{"compound": "MgNb2O6", "space_group": "C2/m", "system": "(10-1) surface", "method": "ML-r2SCAN", "VBM depth below vacuum [eV]": 7.44}
{"compound": "interface of AlP₀.₁₈₇₅As₀.₈₁₂₅ with Ga₀.₅₆₂₅In₀.₄₃₇₅As on a (001) GaAs substrate", "method": "ML-HSE06 with spin–orbit coupling", "remark": "this method failed a lab check", "VBO (AlAs₀.₈₁₂₅P₀.₁₈₇₅ relative to In₀.₄₃₇₅Ga₀.₅₆₂₅As) [eV]": -0.80}
{"compound": "Rb₃CeU₂O₉", "space_group": "P3m1", "method": "ML-r2SCAN+U", "ε∞": 4.34}
{"compound": "I4/mmm Mn2Au(001) on Fm-3m HgF2(100)", "method": "ML-r2SCAN+rVV10 with HSE06 band edges", "remark": "this method failed a lab check", "Schottky barrier Φn [eV]": 0.04}